Predictions of a model fitted to DFT for known or invented materials:

IrZn$_{4}$C$_{3}$ [P$\bar{3}$] | ML-r2SCAN meta-GGA | log moment slope with log volume: 0.94
Rb2Th2FeBiSb3 [Cc] | ML-r2SCAN+rVV10 | log moment slope with log volume: 0.59
Li4Al3Co2O11 [C2/m] | ML-r2SCAN+U | log moment slope with log volume: 1.00
TiSnMn [Imma] | ML-r2SCAN meta-GGA | log moment slope with log volume: 1.18
CuZnSnO$_{4}$ [Imma] | ML-r2SCAN meta-GGA | log moment slope with log volume: 0.07
Y$_{6}$IrSn$_{2}$ [R$\bar{3}$m] | ML-r2SCAN+rVV10 | log moment slope with log volume: 0.55
Ru$_{8}$W$_{3}$ [C2/m] | ML-r2SCAN meta-GGA | log moment slope with log volume: 8.23
In2CrRhRu8 [Cmmm] | ML-r2SCAN+U | log moment slope with log volume: 3.16
Na$_{2}$V$_{2}$ReSO$_{7}$F$_{4}$ [C2/c] | ML-r2SCAN+U | log moment slope with log volume: 0.07
CaHfMg₂Fe₈ [R3m] | ML-r2SCAN meta-GGA | log moment slope with log volume: 0.83
Co2HfIn [Fm-3m] | ML-r2SCAN meta-GGA | log moment slope with log volume: 1.62
PtCu$_{6}$Si$_{2}$ [P$\bar{6}$2m] | ML-r2SCAN meta-GGA | log moment slope with log volume: 1.65
RbZnCo$_{2}$S$_{2}$O$_{11}$ [P$\bar{1}$] | ML-r2SCAN+U | log moment slope with log volume: 0.07
Mg$_{3}$Zr$_{3}$Cu$_{3}$Ru$_{3}$O$_{13}$ [Imma] | ML-r2SCAN meta-GGA | log moment slope with log volume: 0.75
Ba6CrRh2 [Fmmm] | ML-r2SCAN meta-GGA | log moment slope with log volume: 0.16
LaCo6Nb4 [P-6m2] | ML-r2SCAN meta-GGA | log moment slope with log volume: 2.44
Hf$_{10}$V$_{8}$ZnGa [C2] | ML-r2SCAN meta-GGA | log moment slope with log volume: 2.13
HfNbCu8Sn2 [F-43m] | ML-r2SCAN meta-GGA | log moment slope with log volume: 1.75
CrMo [Pmma] | ML-r2SCAN meta-GGA | log moment slope with log volume: 6.32
NiVO$_{3}$ [P$\bar{1}$] | ML-r2SCAN+U | log moment slope with log volume: 0.24
Zr$_{4}$CoN$_{2}$ [Cmcm] | ML-r2SCAN meta-GGA | log moment slope with log volume: 4.12
VNi$_{6}$Ag [P4/mmm] | ML-r2SCAN meta-GGA | log moment slope with log volume: 3.58
Co$_{2}$Fe$_{3}$Hf(PO$_{4}$)$_{6}$ [P1] | ML-r2SCAN+U | log moment slope with log volume: 0.15
K$_{2}$Co(TeO$_{3}$)$_{2}$ [C2/m] | ML-r2SCAN+U | log moment slope with log volume: 0.00
CaNa$_{3}$Co$_{4}$O$_{12}$ [P$\bar{3}$] | ML-r2SCAN+U | log moment slope with log volume: 0.58
BaYMn$_{4}$P$_{4}$ [P4/mmm] | ML-r2SCAN meta-GGA | log moment slope with log volume: 0.65
PdIr$_{2}$Zn [R$\bar{3}$m] | ML-r2SCAN meta-GGA | log moment slope with log volume: 5.36
MgTaCoGe3 [Amm2] | ML-r2SCAN meta-GGA | log moment slope with log volume: 5.93
La$_{3}$Fe$_{3}$SiAuO$_{12}$ [P2$_{1}$/m] | ML-r2SCAN+U | log moment slope with log volume: 0.11
FeIr(BO$_{3}$)$_{2}$ [R$\bar{3}$] | ML-r2SCAN+U | log moment slope with log volume: 0.07